Properties predicted by machine learning for known or invented materials

Q: What does ML-DFT (r2SCAN) give for amorphous silicon lanthanum zirconium oxynitride (La/(Si+La+Zr) = 0.25, Zr/(Si+La+Zr) = 0.17, N/(N+O) = 0.38) (remark: a learned potential made the glass)?
A: The total dielectric constant (electronic + ionic) is 14.6.